Machine-learning estimates (not calculations).

With an ML model of the study of a defect (r2SCAN, against HSE06's band edges, with one trapped carrier's self-interaction removed), we obtain for Mn_{Bi} in Bi₂ZnTiMoO₉ [Cm, no. 8] (remark: further charges may be stable) a defect formation energy at mid-gap under the most favorable growth conditions of 1.11 eV. Calculations on RbSr2Li3Cu3(PO4)3 [P1] with ML-HSE yield an estimated energy band gap of 3.49 eV. Calculations on crystalline YN on amorphous ZrO2 with ML-r²SCAN (remark: a learned potential made the glass) yield a rigid work of separation of 2.61 J/m². With ML-r²SCAN, we obtain for the (112) surface of RuPt3 [P4/mmm] an E_vac − EF of 5.45 eV. Calculations on interstitial H in Zn2HfO4 [C2/m] with an ML model of the study of a defect (r2SCAN, against HSE06's band edges, with one trapped carrier's self-interaction removed) (remark: further charges may be stable) yield a defect formation energy at mid-gap under the most favorable growth conditions of 0.30 eV. With ML-r²SCAN, we obtain for the Rh₂P/Ge(111) metal-semiconductor junction an interfacial energy γ of 0.65 J/m². Calculations on orthorhombic Pd₃B(001)/cubic ZnSe(110) with ML-r2SCAN+rVV10 with HSE06 band edges (remark: this method failed a lab check) yield an n-type SBH of 1.01 eV. Calculations on BeCN₂ [Pnma, no. 62] (temp. 300 K) with ML-r²SCAN yield a lattice contribution to thermal conductivity in the isotopically pure limit of 36 W m-1 K-1.